compound  symmetry  functional  resistivity times mean free path along worst axis [×10⁻¹⁶ Ω m²]
Mg-Cr-Au compound MgCrAu₁₄  P4/mmm  ML-DFT-r2SCAN  14
CaY2Cu20Cl  R3m  ML-DFT-r2SCAN  20
zirconium tantalum arsenide (ZrTaAs)  Pnma  ML-DFT-r2SCAN  26
manganese gallium nitride (Mn₄GaN)  C2/c  ML-DFT-r2SCAN  37
Nb-Ni compound NbNi₂  I4/mmm  ML-DFT-r2SCAN  16
strontium platinum germanide (Sr₂PtGe)  Cmcm  ML-DFT-r2SCAN  174
Zr2Mn9Fe3NiRh  Amm2  ML-DFT-r2SCAN  49
Nb4NiMo4PdW6  C2  ML-DFT-r2SCAN  19
copper indium tin antimonide (Cu₂In₃Sn₄Sb)  P4̄m2  ML-DFT-r2SCAN  25
strontium magnesium boride (Sr₂Mg₂B)  C2/c  ML-DFT-r2SCAN  50
ScRh3Al2  P4/mmm  ML-DFT-r2SCAN  25
iridium molybdenum silicide (Ir₂MoSi)  P4/mmm  ML-DFT-r2SCAN  20
Zr5Ir  C2/m  ML-DFT-r2SCAN  16
Pt-In compound Pt₈In  I4/mmm  ML-DFT-r2SCAN  7
Ir2PtSb  Pmmn  ML-DFT-r2SCAN  15
ruthenium iridium silicide (RuIr₅Si₄)  C2/m  ML-DFT-r2SCAN  24
Sc-Zn-Ga compound Sc₂ZnGa₈  P1  ML-DFT-r2SCAN  18
NiZr2  I4/mmm  ML-DFT-r2SCAN  14
strontium gold germanide (SrAu₃Ge₂)  C2/m  ML-DFT-r2SCAN  31
strontium silver germanide (Sr₅Ag₂Ge₅)  C2/m  ML-DFT-r2SCAN  78
Hf6MgSb2  P-62m  ML-DFT-r2SCAN  65
Y₈As₃SO₄  P2/m  ML-r2SCAN+rVV10  56
Y-Ni-Ag compound Y₂NiAg₂  C2/m  ML-DFT-r2SCAN  25
La-Pt-Au-Ta compound La₂Pt₃AuTa₄  P4̄m2  ML-DFT-r2SCAN  38
strontium yttrium chromium nitride (SrY₂CrN₄)  Cmcm  ML-DFT-r2SCAN  293
Ti3Ge2  C2/m  ML-DFT-r2SCAN  32
La3RhAl3Sn2  P-62m  ML-DFT-r2SCAN  39
Gd₃In₃Co₃Sb₁₂Au₁₆  P3  ML-DFT-r2SCAN  52
Y-Ga-Zn compound Y₂GaZn₅  Cmcm  ML-DFT-r2SCAN  36
Y-Au-Pb compound Y₃Au₂Pb₄  C2/m  ML-DFT-r2SCAN  35
Mn-W-Pt compound Mn₂WPt  P4/mmm  ML-DFT-r2SCAN  16
dimanganese nitride (Mn₂N)  Pmm2  ML-DFT-r2SCAN  47